Predictions of a model fitted to DFT (not simulated directly):

[ML-r2SCAN] Ba2ZnO3 (Fmmm), (010) surface: γ_surf = 0.57 J/m2
[ML-r2SCAN+rVV10] (011̄5)-oriented Cs₂ZrGe₂O₆ surface (R3̄m): γ_surf = 0.94 J/m2
[ML-r2SCAN] (1 2 0)-oriented Sc₁₂V₄O₅ surface (P4₂/m): γ_surf = 1.50 J/m2
[ML-r2SCAN] (2 3 0)-oriented Tl₂MgSiO₄ surface (Pc): γ_surf = 0.44 J/m2
[ML-r2SCAN+rVV10] (2 0 1̄)-oriented Y₃InTe₆ surface (C2/m): γ_surf = 0.35 J/m2
[ML-r2SCAN] (1 0 0)-oriented Sm₃Ag₂Si₂ surface (Cmcm): γ_surf = 1.29 J/m2
[ML-r2SCAN+rVV10] (101̄0)-oriented KMgAs surface (P6₃/mmc): γ_surf = 0.58 J/m2
[ML-r2SCAN] (1 1 2)-oriented SnMoO₅ surface (C2/c): γ_surf = 0.58 J/m2
[ML-r2SCAN] La6Rh5 (P-31m), (11-20) surface: γ_surf = 0.91 J/m2
[ML-r2SCAN] (1 1̄ 0)-oriented Zn₅Te₃Se₂ surface (P1): γ_surf = 0.33 J/m2
[ML-r2SCAN+rVV10] (1 1 0)-oriented SnTe₅ surface (P2/m): γ_surf = 0.29 J/m2
[ML-r2SCAN] (1 0 0)-oriented BeSnAs₂ surface (P4̄m2): γ_surf = 0.86 J/m2
[ML-r2SCAN] (0001)-oriented Ag₃Au₃Al₂ surface (P6̄2m): γ_surf = 0.97 J/m2
[ML-r2SCAN+rVV10] (1 0 1̄)-oriented AuGaSiF₆ surface (P2₁/c): γ_surf = 0.31 J/m2
[ML-r2SCAN+U] (0 0 1)-oriented Cd₂S₃O₈ surface (C2/c): γ_surf = 0.28 J/m2
[ML-r2SCAN+rVV10] (2 0 1)-oriented Bi₂SiSe₄ surface (P4₂/m): γ_surf = 0.28 J/m2
[ML-r2SCAN] BaAuZn2Ga (I4mm), (110) surface: γ_surf = 0.76 J/m2
[ML-r2SCAN] (0001)-oriented Hf₃Si₄Ge₂ surface (P6₂22): γ_surf = 1.75 J/m2
[ML-r2SCAN] (011̄5)-oriented Si₂B₃O₆N surface (R32): γ_surf = 1.00 J/m2
[ML-r2SCAN] (2 1 0)-oriented RhBiO₃ surface (Pm3̄m): γ_surf = 1.00 J/m2
[ML-r2SCAN] Li2CoF5 (Cmcm), (100) surface: γ_surf = 0.37 J/m2
[ML-r2SCAN] (1 1 1)-oriented Pt₄CTe₄ surface (P2₁/c): γ_surf = 0.34 J/m2
[ML-r2SCAN] (0 1 0)-oriented RaCeO₃ surface (Pnma): γ_surf = 0.83 J/m2
[ML-r2SCAN] LaPt2Al2 (P21/c), (10-2) surface: γ_surf = 1.32 J/m2